Estimates for ideal, clean interfaces

I4<sub>1</sub>/amd MoB(001) on top of I4<sub>1</sub>/amd ScVO<sub>4</sub>(110); surrogate r²SCAN+rVV10 (remark: this method failed a lab check: work of separation); work of separation: 1.3 J/m²
F-43m SiGe(110) on top of F-43m ScPtSb(110); surrogate r²SCAN+rVV10; work of separation: 1.97 J/m²
P6<sub>3</sub>/mmc La(0001) on top of I4/mmm NbPd<sub>3</sub>(112); surrogate r²SCAN+rVV10; work of separation: 3.08 J/m²
I-42d AgAlSe2(103) on F-43m InP(110); surrogate r²SCAN+rVV10; work of separation: 0.7 J/m²
Fd-3m SrPd<sub>2</sub>(100) on top of Pm-3m BaNbO<sub>3</sub>(100); surrogate r²SCAN+rVV10; work of separation: 1.78 J/m²
Pm-3m YPd<sub>3</sub>(100) on top of I4<sub>1</sub>/amd Mg<sub>2</sub>NF(001); surrogate r²SCAN+rVV10 (remark: this method failed a lab check: work of separation); work of separation: 2.01 J/m²
I4/mcm Mo<sub>5</sub>Si<sub>3</sub>(110) on top of P-4m2 InGaAs<sub>2</sub>(100) [zincblende (110)]; surrogate r²SCAN+rVV10 (remark: this method failed a lab check: work of separation); work of separation: 2.4 J/m²
P2<sub>1</sub>/m TaSe<sub>3</sub>(10-1) on top of R-3m RbLuO<sub>2</sub>(0001); surrogate r²SCAN+rVV10 (remark: this method failed a lab check: work of separation); work of separation: 0.42 J/m²
interface between Co(0001) and VSi-terminated V<sub>3</sub>Si(001) (A15 structure); surrogate r²SCAN+rVV10 (remark: this method has passed no lab check, and failed one on pairs that react); work of separation: 4.69 J/m²
P63/mmc Re(0001) on P63/mmc NbSe2(0001); surrogate r²SCAN+rVV10; work of separation: 1.97 J/m²
interface between Fe(110) and LaOBr(001) (matlockite structure); surrogate r²SCAN+rVV10 (remark: this method failed a lab check: a work of adhesion's change between two substrates); work of separation: 0.65 J/m²
P-6m2 TaN(10-10) on Pm-3m KZnF3(100); surrogate r²SCAN+rVV10 (remark: this method failed a lab check: work of separation); work of separation: 1.32 J/m²
I-42d ZnCN<sub>2</sub>(100) on top of Fm-3m CaS(100); surrogate r²SCAN+rVV10; work of separation: 0.62 J/m²
Im-3m W(110) on top of I4/mcm CoSn<sub>2</sub>(110); surrogate r²SCAN+rVV10; work of separation: 3.27 J/m²
Immm LiC(011) on P21/c NdS2(100); surrogate r²SCAN+rVV10; work of separation: 0.58 J/m²
interface between CoAl(110) and NaF(001) (rock salt structure); surrogate r²SCAN+rVV10 (remark: this method failed a lab check: a work of adhesion's change between two substrates); work of separation: 0.37 J/m²
F-43m BeS(111)A on top of Fm-3m CaF<sub>2</sub>(111); surrogate r²SCAN+rVV10; work of separation: 0.76 J/m²
Ca(111) on ScN(001) (rock salt structure); surrogate r²SCAN+rVV10 (remark: this method failed its lab check); work of separation: 0.96 J/m²
I4/mcm Ta<sub>2</sub>B(211) on top of Pm-3m YMg(100); surrogate r²SCAN+rVV10; work of separation: 3.06 J/m²
Pm-3m RuAl(110) on top of Fd-3m ZrMo<sub>2</sub>(110); surrogate r²SCAN+rVV10; work of separation: 4.74 J/m²
Fd-3m LaMg<sub>2</sub>(110) on top of Fm-3m DyH<sub>2</sub>(111); surrogate r²SCAN+rVV10; work of separation: 1.26 J/m²
C2/m CuAl(11-2) on top of P6<sub>3</sub>/mcm Y<sub>5</sub>Si<sub>3</sub>(10-10); surrogate r²SCAN+rVV10; work of separation: 2.93 J/m²
Pm-3n V<sub>3</sub>Ge(111) on top of Pm-3m TmAu(100); surrogate r²SCAN+rVV10; work of separation: 3.32 J/m²
Pnma SrZrO3(010) on Immm Li2PdO2(001); surrogate r²SCAN+rVV10; work of separation: 1.65 J/m²
Pnma Ir<sub>2</sub>Si(001) on top of I4<sub>1</sub>/amd ZrSiO<sub>4</sub>(110); surrogate r²SCAN+rVV10 (remark: this method failed a lab check: work of separation); work of separation: 0.9 J/m²
R-3m RbYS<sub>2</sub>(0001) on top of R-3m KNdTe<sub>2</sub>(0001); surrogate r²SCAN+rVV10; work of separation: 0.74 J/m²
I4/mcm Ta5Si3(110) on Aea2 Si2CN4(100); surrogate r²SCAN+rVV10 (remark: this method failed a lab check: work of separation); work of separation: 2.56 J/m²
Pm-3m TbMg(100) on I4/mmm Ba2SnO4(001); surrogate r²SCAN+rVV10 (remark: this method failed a lab check: work of separation); work of separation: 1.74 J/m²
Pbcn Mo<sub>2</sub>C(111) on top of P6<sub>3</sub>/mmc Ti<sub>2</sub>AlN(0001); surrogate r²SCAN+rVV10; work of separation: 4.68 J/m²
Pnma IrGe(001) on Cmc21 Al4CO4(010); surrogate r²SCAN+rVV10 (remark: this method failed a lab check: work of separation); work of separation: 0.95 J/m²
P21/m ZrTe3(10-1) on P-4m2 Ga2AsP(100) [zincblende (110)]; surrogate r²SCAN+rVV10 (remark: this method failed a lab check: work of separation); work of separation: 0.81 J/m²
P2<sub>1</sub> Te<sub>2</sub>O<sub>5</sub>(001) on top of F-43m GaP(110); surrogate r²SCAN+rVV10; work of separation: 1.09 J/m²